crystal, symmetry, case, functional, remark, result
"InₓAl₁₋ₓAs (x = 0.6875)/In₀.₄₃₇₅Al₀.₅Ga₀.₀₆₂₅P, coherently strained to (001)-oriented GaAs", -, -, ML-HSE06 with spin–orbit coupling, this method failed a lab check, electron barrier from the first layer into the second 0.27 eV
platinum, -, dilute Sn solute, ML-r2SCAN, -, heat of solution from its element -1.45 eV
rhombohedral MnFeAl₄N₆, "R3m, #160", -, "ML-r2SCAN, quasi-harmonic to first order", -, mean linear thermal expansion at 300 K by r2SCAN 3.7 10⁻⁶/K
amorphous In53Sn20Hf18La9 oxide, -, -, ML-r2SCAN+rVV10, a learned potential made the glass, formation energy -2.34 eV/atom
SrCdCa2Te4, R3, -, ML-r2SCAN+rVV10, -, electron effective mass 0.43 electron masses
cubic BaCaZnSn, "F4̄3m, #216", -, ML-r2SCAN, -, electron effective mass 0.181 electron masses
"AlSb/MgS₀.₅₆₂₅Se₀.₃₁₂₅Te₀.₁₂₅, coherently strained to (001)-oriented InP", -, -, ML-HSE06 with spin–orbit coupling, this method failed a lab check, electron barrier from the first layer into the second -0.02 eV
GaAs/Zn0.375Cd0.625S0.9375Se0.0625 on GaAs(001), -, -, ML-HSE06 with spin–orbit coupling, this method failed a lab check, hole barrier from the first layer into the second 1.38 eV